Surrogate-model predictions

Calculations on Pnma PdGe(011) on P-6m2 TaN(10-10) with estimated r2SCAN+rVV10 yield a separation work of 1.22 J/m².
With estimated r2SCAN+rVV10, we obtain for a cubic nickel(111)/tetragonal dicobalt boride (101) junction a separation work of 3.73 J/m².